A fitted model's guesses (not simulated directly).

Sc2S3 (No. 70), manganese-for-scandium substitution (MnSc) | ML-HSE06 (remark: further charges may be stable) | trap level Et − Ev (+/0) 0.34 eV
Pd in Ti at 400 K | ML-r2SCAN | GB segregation free energy -0.33 eV
a-Si0.6La0.4O1.8 on top of InSb | ML-r2SCAN with hybrid band edges (remark: a learned potential made the glass; this method failed a lab check) | conduction band offset (insulator relative to the semiconductor) 4.13 eV
CaMoO3 (Pbcm), (010) surface | ML-r2SCAN+rVV10 | E_surf 1.50 J/m^2
BaYMg17 (No. 160) | ML-r2SCAN | bulk modulus B 36.6 GPa
film of orthorhombic Pd3Te2(010) on orthorhombic BiCuS2(001) | ML-r2SCAN+rVV10 with HSE06 band edges (remark: this method failed a lab check) | n-type Schottky barrier height 0.12 eV
In0.375Ga0.625As/In0.1875Al0.3125Ga0.5P heterojunction on GaAs(001) | ML-HSE06+SOC (remark: this method failed a lab check) | CBO (second layer relative to the first layer) 0.43 eV
Tl5PbSi3 (I4/mmm) | ML-r2SCAN | estimated band-gap energy 0.00 eV